* Ba2Ca(PO4)2 (R-3m), (10-11) surface: ML-r2SCAN γ_surf 0.66 J/m²
* Rb3AsTe3 (No. 11): ML-r2SCAN+rVV10 incompressibility 13.3 GPa
* scandium titanium nitride ScTi3N (No. 31): ML-r2SCAN average linear thermal expansivity at T = 300 K 6.9 ×10⁻⁶ K⁻¹
* Se-doped Cu at 600 K: ML-r2SCAN grain boundary segregation free energy -0.81 eV
* La2O3 on a Ge substrate: ML-r2SCAN with hybrid band edges (remark: a learned potential made the glass; this method failed a lab check) CBO (La2O3 − Ge) 2.72 eV
* sodium cadmium oxide NaCd3O6 (No. 8): ML-r2SCAN shear modulus G 22.2 GPa
* silver cadmium fluoride AgCdF6 (No. 2), (11-2) surface plane, from the bulk band edges: ML-r2SCAN ionisation energy 8.74 eV
* ordered Ge0.25Si0.75C (No. 121), B(C): an ML model of the study of a defect (r2SCAN+rVV10, against HSE06's band edges, with one trapped carrier's self-interaction removed) (remark: further charges may be stable) defect formation enthalpy at mid-gap EF under the growth conditions most favourable to the defect 1.90 eV
* Ti8Mg4CN3 (No. 11): ML-r2SCAN free-carrier plasma frequency 2.43 eV
* Mo3Os gate on ZrO2: ML-r2SCAN (remark: a learned potential made the glass; this method failed a lab check) EWF 4.09 eV
* Cs4PuPdI6Br6 (No. 2): ML-r2SCAN and r2SCAN+rVV10 εs 9.1
* Mg2GaPN4 (Pmn21), O on P's site: ML-r2SCAN with HSE06 band edges (remark: further charges may be stable) E(0/-1) - E_VBM 2.41 eV
* C9H15ClS2O3 (P21): ML-r2SCAN+rVV10 mh 11.6 m₀
* samarium copper phosphide SmCuP2 (No. 139), (001) surface plane: ML-r2SCAN work function 5.13 eV
* NaNbO3/LaScO3 on BaTiO3(001): an ML model of a dielectric-dependent hybrid with spin–orbit coupling (remark: this method failed a lab check) CBO (LaScO3 − NaNbO3) 2.97 eV
* amorphous Hf89Al11 oxynitride with 14% N: ML-r2SCAN with HSE06's shift (remark: a learned potential made the glass; this method failed a lab check) estimated E_Tauc 4.23 eV
* Mg2Y contact on Ga2AsP(110): ML-r2SCAN with HSE06 band edges (remark: this method failed a lab check) Schottky barrier height for electrons 0.93 eV
* ordered Al0.5Ga3.5P2O9 (No. 55): ML-r2SCAN optical dielectric constant 3.22
* orthorhombic La4O4Se3(010) grown on cubic CaSe(100): ML-r2SCAN+rVV10 (remark: this method failed a lab check) work of separation 0.82 J/m²
* interface between Rh(001) and BaO-terminated BaTiO3(001) (cubic perovskite structure): ML-r2SCAN+rVV10 (remark: this method failed a lab check) work of separation 0.96 J/m²
* yttrium aluminum germanide YAl3Ge3 (No. 36), V(Y) (q = 0), Y-rich: ML-r2SCAN energy of formation 3.66 eV
* intermetallic YbMnNi (No. 189): ML-r2SCAN intrinsic resistivity at 300 K 39.8 μΩ cm
* manganese aluminum boride MnAlB3 (No. 63), (131) surface plane: ML-r2SCAN work function 4.68 eV
* ordered Mg0.5Cd0.5GeP2 (No. 82), Ag(i): an ML model of the study of a defect (r2SCAN, against HSE06's band edges) (remark: further charges may be stable) defect formation enthalpy at mid-gap EF under the growth conditions most favourable to the defect 1.74 eV
* gadolinium hafnate (No. 227): ML-HSE06 optical dielectric constant 4.05
* LaSiF7 (No. 14): ML-r2SCAN CBM effective mass 48 m₀
* Fd-3m La2Hf2O7(110) on Imma Zn2SnO4(010) [spinel (110)], fit 2: ML-r2SCAN+rVV10 with HSE06 band edges VBO (La2Hf2O7 − Zn2SnO4) -0.41 eV
* crystalline Nb3Zr on amorphous HfO2 with 4.5 O/nm² between them: ML-r2SCAN (remark: a learned potential made the glass) work of separation W_sep without relaxation 2.98 J/m²
* silver beryllium gallium telluride AgBe2GaTe4 (No. 82), H(i): an ML model of the study of a defect (r2SCAN, against HSE06's band edges) (remark: further charges may be stable) defect formation enthalpy at mid-gap EF under the growth conditions most favourable to the defect 1.90 eV
* beryllium zinc phosphide BeZnP2 (No. 63): ML-r2SCAN formation energy from the elements -0.16 eV/atom
* intermetallic ThNi3Pt2 (No. 1), (01-1) surface plane: ML-r2SCAN γ_surf 1.83 J/m²
* Ta3Ag2I3O16 (No. 30): ML-HSE06 optical dielectric constant 4.34